Machine-learning estimates, not calculations

{"formula": "rhombohedral perovskite LaAlO3", "case": "P_La substitutional defect and Si occupying one La site on neighbouring sites", "xc": "ML-HSE06", "remark": "shallow levels aren't counted", "+3/+1 thermodynamic level (from VBM) [eV]": 3.01}
{"formula": "4H-SiC", "case": "P on C's site next to interstitial Co", "xc": "estimated HSE06", "remark": "shallow levels aren't counted", "(+3/+2) level measured from the valence band maximum [eV]": 0.04}
{"formula": "HfO2", "sg": "Pca21", "case": "Re on Hf's site next to Ta on Hf's site", "xc": "ML-estimated HSE06", "remark": "shallow levels aren't counted", "transition level above valence band (-2/-3) [eV]": 5.25}
{"formula": "cubic CdTe", "case": "complex of F on the Te site and substitutional Re on the Cd sublattice", "xc": "ML-HSE06", "remark": "shallow levels aren't counted", "ε(+1/0) referenced to the valence band edge [eV]": 1.09}
{"formula": "α-Al2O3", "sg": "R-3c", "case": "complex of Cl at an O site and a Ge_Al substitution", "xc": "ML-predicted HSE06", "remark": "shallow levels aren't counted", "ε(0/-1) − E_V [eV]": 7.09}
{"formula": "β-Ga2O3", "case": "K_Ga-Zr_Ga complex", "xc": "surrogate HSE06", "remark": "shallow levels aren't counted", "0/-1 charge-state transition energy above the VBM [eV]": 1.21}
{"formula": "wurtzite GaN", "case": "Ga at an interstitial site as a nearest neighbour of one Hf atom in place of a host Ga atom", "xc": "ML-predicted HSE06", "remark": "shallow levels aren't counted", "location of ε(+4/+2) above the valence band edge [eV]": 1.52}
{"formula": "2H-MoS2", "sg": "P63/mmc", "case": "complex of Ba substituting for Mo and N at a S site", "xc": "surrogate HSE06", "remark": "shallow levels aren't counted", "energy of the -1/-2 transition above the valence band top [eV]": 0.97}
{"formula": "baddeleyite (ZrO2)", "case": "nearest-neighbour pair of one Fe atom in place of a host Zr atom and F on the O sublattice", "xc": "surrogate HSE06", "remark": "shallow levels aren't counted", "transition level above valence band (+2/+1) [eV]": 0.64}
{"formula": "zinc-blende ZnS", "sg": "F-43m", "case": "nearest-neighbor pair of niobium on the zinc site and an aluminum atom occupying a zinc site", "xc": "ML-estimated HSE06", "remark": "shallow levels aren't counted", "transition level above valence band (+1/0) [eV]": 2.62}
{"formula": "α-quartz SiO2", "case": "Hf_Si-Sc_Si complex", "xc": "surrogate HSE06", "remark": "shallow levels aren't counted", "position of the 0/-1 level above the VBM [eV]": 1.92}
{"formula": "zinc-blende GaP", "sg": "F-43m", "case": "vacant Ga site beside a Ni_Ga substitution", "xc": "surrogate HSE06", "remark": "shallow levels aren't counted", "ε(-1/-2) above the valence band maximum [eV]": 0.83}
{"formula": "wurtzite AlN", "case": "Sc_Al-Al_i pair", "xc": "estimated HSE06", "remark": "shallow levels aren't counted", "ε(+1/0) − E_V [eV]": 4.88}
{"formula": "InGaZnO4", "sg": "P2/m", "case": "first-neighbour pair formed by Na substituting for Zn and P substituting for O, an ordered alloy", "xc": "ML-HSE06", "remark": "shallow levels aren't counted", "0/-1 level, VBM-referenced [eV]": 2.42}
{"formula": "anatase TiO2", "sg": "I41/amd", "case": "Cl on O's site next to Te on O's site", "xc": "ML-predicted HSE06", "remark": "shallow levels aren't counted", "transition level for +5/+3 relative to the VBM [eV]": 1.56}
{"formula": "Hf0.5Zr0.5O2 in hafnia's polar orthorhombic form, with Hf and Zr in alternate (001) planes", "case": "nearest-neighbor pair of a carbon interstitial and tantalum in place of one hafnium atom", "xc": "estimated HSE06", "remark": "shallow levels aren't counted", "location of ε(-2/-3) above the valence band edge [eV]": 5.02}
{"formula": "rutile SnO2", "sg": "P42/mnm", "case": "In_Sn-Ti_Sn pair", "xc": "ML-predicted HSE06", "remark": "shallow levels aren't counted", "location of ε(0/-1) above the valence band edge [eV]": 0.89}
{"formula": "diamond cubic Si", "case": "P in place of one Si atom next to a Co atom at an interstitial site", "xc": "estimated HSE06", "remark": "shallow levels aren't counted", "energy of the +1/0 transition above the valence band top [eV]": 0.85}
{"formula": "MgO", "sg": "Fm-3m", "case": "complex of Sc replacing a Mg atom and Sn replacing a Mg atom", "xc": "ML-predicted HSE06", "remark": "shallow levels aren't counted", "transition level for +3/+1 relative to the VBM [eV]": 4.02}
{"formula": "germanium", "case": "Te at a site normally held by Ge next to one S atom in place of a host Ge atom", "xc": "estimated HSE06", "remark": "shallow levels aren't counted", "ε(+2/0) referenced to the valence band edge [eV]": 0.65}
{"formula": "β-Si3N4", "case": "first-neighbour pair formed by Fe at an interstitial site and an interstitial H atom", "xc": "ML-HSE06", "remark": "shallow levels aren't counted", "energy of the +1/0 transition above the valence band top [eV]": 2.55}
{"formula": "hexagonal La2O3", "case": "Ge in place of one La atom paired with Sc substituting for La", "xc": "ML-HSE06", "remark": "shallow levels aren't counted", "+1/-1 thermodynamic level (from VBM) [eV]": 3.45}
{"formula": "c-BN", "case": "one Ni atom in place of a host B atom next to the Co_i defect", "xc": "surrogate HSE06", "remark": "shallow levels aren't counted", "position of the 0/-1 level above the VBM [eV]": 3.96}
{"formula": "Si2N2O", "sg": "Cmc21", "case": "P_O-Zr_Si complex", "xc": "ML-HSE06", "remark": "shallow levels aren't counted", "+1/0 thermodynamic level (from VBM) [eV]": 1.49}